# Properties predicted by machine learning (not first-principles results)

LaAl2ZnGa (Pmma)
functional: ML-r²SCAN
ρ(300 K): 29.0 μΩ cm

NbAl3 (Pm-3m)
functional: ML-r²SCAN
ρ(300 K): 12.6 μΩ cm

In2HfAl intermetallic (Fm-3m, No. 225)
functional: ML-PBEsol with spin–orbit coupling
ρ(300 K): 16.8 μΩ cm

strontium silicide (SrSi3) (I4/mmm, No. 139)
functional: ML-r²SCAN
ρ(300 K): 31.3 μΩ cm

MgSn3 intermetallic (P3m1, No. 156)
functional: ML-r²SCAN
ρ(300 K): 23.9 μΩ cm

barium phosphide (Ba2P) (I4/mmm, No. 139)
functional: ML-PBEsol with spin–orbit coupling
ρ(300 K): 125 μΩ cm

TbCo2SiGe (Pmmm, No. 47)
functional: ML-GGA-PBEsol
ρ(300 K): 24.7 μΩ cm

Ca2PtIn intermetallic (F-43m, No. 216)
functional: ML-PBEsol with spin–orbit coupling
ρ(300 K): 38.0 μΩ cm

gadolinium manganese antimonide (GdMnSb2) (P4/nmm, No. 129)
functional: ML-GGA-PBEsol
ρ(300 K): 45.0 μΩ cm

Mn2RhAu (P4/nmm)
functional: ML-r²SCAN
ρ(300 K): 19.2 μΩ cm

Sc3As2S (Immm, No. 71)
functional: ML-GGA-PBEsol
ρ(300 K): 15.1 μΩ cm

scandium monogermanide (Cmcm, No. 63)
functional: ML-r²SCAN
ρ(300 K): 22.9 μΩ cm

barium strontium aluminum germanide (BaSrAl2Ge2) (P-3m1, No. 164)
functional: ML-r²SCAN
ρ(300 K): 70 μΩ cm

PrRuAu (P-62m)
functional: ML-r²SCAN
ρ(300 K): 64 μΩ cm

TiHf5 (F-43m)
functional: ML-r²SCAN
ρ(300 K): 74 μΩ cm

yttrium bismuth nitride (Y2BiN) (P4/nmm, No. 129)
functional: ML-PBEsol with spin–orbit coupling
ρ(300 K): 52 μΩ cm

YISi (P63/mmc, No. 194)
functional: ML-r²SCAN
ρ(300 K): 63 μΩ cm

NiTe2 (C2/m)
functional: ML-r²SCAN
ρ(300 K): 33.3 μΩ cm

yttrium nickel zinc carbide (Y2NiZnC) (P4/mmm, No. 123)
functional: ML-r²SCAN
ρ(300 K): 32.3 μΩ cm

strontium rhodium boride (SrRh3B2) (P6/mmm, No. 191)
functional: ML-r²SCAN
ρ(300 K): 11.2 μΩ cm

Mn3In5 intermetallic (I4/mmm, No. 139)
functional: ML-GGA-PBEsol
ρ(300 K): 34.7 μΩ cm

Ti3NbIn2 intermetallic (P4/mmm, No. 123)
functional: ML-r²SCAN
ρ(300 K): 51 μΩ cm

YNb3C3 (P1)
functional: ML-r²SCAN
ρ(300 K): 63 μΩ cm

iron gallium germanide (Fe9GaGe2) (P63/mmc, No. 194)
functional: ML-r²SCAN
ρ(300 K): 31.9 μΩ cm

CaAu2Al2 intermetallic (P4/nmm, No. 129)
functional: ML-r²SCAN
ρ(300 K): 20.5 μΩ cm

Ho4As3Te (Pm-3m, No. 221)
functional: ML-r²SCAN
ρ(300 K): 20.0 μΩ cm

Ta8Al4V3Ga (P63/mmc)
functional: ML-GGA-PBEsol
ρ(300 K): 122 μΩ cm

ScRh2 intermetallic (Fd-3m, No. 227)
functional: ML-r²SCAN
ρ(300 K): 33.6 μΩ cm

zirconium vanadium silicide (ZrVSi) (P4/nmm, No. 129)
functional: ML-r²SCAN
ρ(300 K): 17.1 μΩ cm

Nb6Rh2SN (R3, No. 146)
functional: ML-r²SCAN
ρ(300 K): 141 μΩ cm

Ba3Ge5C (P-3m1, No. 164)
functional: ML-r²SCAN
ρ(300 K): 97 μΩ cm

Y5Zn3Cu11Rh2 intermetallic (C2/m, No. 12)
functional: ML-PBEsol with spin–orbit coupling
ρ(300 K): 40.2 μΩ cm